Imma SiB₃ (110)/F4̄3m MgSe (110) by ML-r2SCAN+rVV10 with HSE06 band edges -> ΔEv (SiB₃ relative to MgSe) 1.36 eV
I4/mmm BaO₂ (001)/Pnma Sb₂S₃ (101), fit 3 by ML-r2SCAN+rVV10 with HSE06 band edges -> ΔEv (BaO₂ relative to Sb₂S₃) 0.29 eV
Pm-3m TlBr(110) on I4/mmm Ba2ZnN2(110) by ML-r2SCAN+rVV10 with HSE06 band edges -> ΔEv (TlBr relative to Ba₂ZnN₂) -1.17 eV
R3̄c CaCO₃ (101̄4)/R3̄c Ga₂O₃ (011̄2) by ML-r2SCAN+rVV10 with HSE06 band edges -> ΔEv (CaCO₃ relative to Ga₂O₃) 0.19 eV
Fm3̄m NaBr (100)/F4̄3m GaAs (100) by ML-r2SCAN+rVV10 with HSE06 band edges -> ΔEv (NaBr relative to GaAs) -2.87 eV
C2/m HgCdO₂ (100)/F4̄3m ZnSe (110) by ML-r2SCAN+rVV10 with HSE06 band edges -> ΔEv (HgCdO₂ relative to ZnSe) -0.95 eV
P4/nmm Ba₂OTe (001)/Pm3̄m SrTiO₃ (110), fit 3 by ML-r2SCAN+rVV10 with HSE06 band edges -> ΔEv (Ba₂OTe relative to SrTiO₃) 2.41 eV
Fm3̄m KCl (100)/Fm3̄m HfO₂ (110), fit 2 by ML-r2SCAN+rVV10 with HSE06 band edges -> ΔEv (KCl relative to HfO₂) -1.30 eV
R3̄m NaInSe₂ (011̄2)/Pmc2₁ ScAlN₂ (010) [wurtzite (10-10)] by ML-r2SCAN+rVV10 with HSE06 band edges -> ΔEv (NaInSe₂ relative to ScAlN₂) -0.34 eV
P4̄m2 HgCdTe₂ (100) [zincblende (110)]/C2/c BiO₂ (100) by ML-r2SCAN+rVV10 with HSE06 band edges -> ΔEv (HgCdTe₂ relative to BiO₂) 1.79 eV
P4̄m2 AlInAs₂ (100) [zincblende (110)]/P6₃/mmc Al₅C₃N (0001) by ML-r2SCAN+rVV10 with HSE06 band edges -> ΔEv (AlInAs₂ relative to Al₅C₃N) 0.42 eV
R3̄ MgTiO₃ (101̄4)/R3̄ MnTiO₃ (011̄2) by ML-r2SCAN+rVV10 with HSE06 band edges -> ΔEv (MgTiO₃ relative to MnTiO₃) -2.03 eV